These notes report only estimates from a machine-learned model of what the named methods would give, not calculations or measurements. Some random noise has been added.

The incremental binding energy (separate cluster and interstitial minus the combined complex, all neutral) that ML-estimated HSE06 assigns to the complex formed when a single Nb interstitial joins a complex of one vacancy and one Sn on adjoining lattice sites in Ge is 2.7 eV.
ML-estimated HSE06 predicts the pairing energy (> 0 is attractive) for neutral defects for P on Ge's site next to interstitial Mn in zinc-blende SiGe (F-43m, an ordered alloy) to be 0.4 eV.
Q: What is the ML-estimated HSE06 interstitial-to-cluster binding energy for the N interstitial held at a single GaV defect in diamond cubic Si (Fd-3m) (remark: all defects neutral)? A: 4.4 eV.
ML-estimated HSE06 E_bind (energy released on pairing) for neutral defects for the Cr_Si–W_i center in diamond cubic silicon: about 2.65 eV.
Method: ML-estimated HSE06; property: binding energy (energy released on pairing) for neutral pair from neutral constituents; structure: a C_i-N_i pair in zinc blende Si0.5Ge0.5 (F-43m, compositionally ordered alloy); value: 2.20 eV.
In this work, the E_bind (energy cost of separating the pair) for neutral defects for the cobalt–carbon complex (Coᵢ–Cᵢ) in germanium at the ML-estimated HSE06 level is 1.96 eV.
Method: ML-estimated HSE06; property: E<sub>b</sub> (positive = bound) for neutral defects; structure: the Au<sub>Si</sub>–Cu<sub>Si</sub> pair in silicon-I; value: 0.70 eV.
For a system consisting of a niobium–tin defect pair (Nb_Si–Sn_Si) in zinc-blende SiGe (long-range-ordered alloy), the ML-estimated HSE06 binding energy (positive if they attract) (between neutral defects) is 0.4 eV.
Applied to the SV cluster in silicon-I after capturing a single B interstitial (remark: all defects neutral), ML-estimated HSE06 gives the stepwise interstitial binding energy as about 5.1 eV.
Estimated E_b (neutral defects, positive = bound) for Al at a substitutional site next to B at a substitutional site in diamond cubic Si (Fd3̄m, No. 227) (ML-estimated HSE06): about 0.23 eV.
Entry for the W_Ge-Ca_Ge complex in diamond-cubic germanium (Fd-3m): ML-estimated HSE06 E_bind (energy released on pairing) for neutral pair from neutral constituents = 1.5 eV.
For Fe on Ge's site next to Li on Ge's site in zinc-blende SiGe (F-43m, an ordered alloy), the pairing energy (isolated defects minus complex) for neutral defects at the ML-estimated HSE06 level of theory is 1.04 eV.
With ML-estimated HSE06, the pair binding energy (neutral pair from neutral constituents, energy released on pairing) for a pair made of carbon substituting for silicon and zirconium substituting for silicon in zinc blende SiGe (an ordered alloy) is 0.13 eV.
We consider Pd on Ge's site next to interstitial Sc in zinc-blende SiGe (F-43m, an ordered alloy), for which the ML-estimated HSE06 E_bind for neutral defects (positive if bound) is about 1.85 eV.
The pairing energy for neutral pair from neutral constituents (energy cost of separating the pair) that ML-estimated HSE06 assigns to the Sc-Cl pair (Sc_i–Cl_i) in elemental silicon-I is 1.3 eV.
As for vanadium on Ge's site next to interstitial Al in zinc-blende SiGe (F-43m, an ordered alloy), the E_bind (> 0 is attractive) for neutral defects with ML-estimated HSE06 comes out at 1.8 eV.
With exchange and correlation described by ML-estimated HSE06, the binding energy Eb (energy released on pairing) for neutral pair from neutral constituents for the Mn-O pair (Mn_Si–O_i) in diamond cubic Si is 0.70 eV.
ML-estimated HSE06 puts the incremental binding energy (separate cluster and interstitial minus the combined complex, all neutral) for an interstitial Ag atom held at the vacancy-dopant cluster P2V in diamond cubic Si (Fd-3m) at about 4.27 eV.
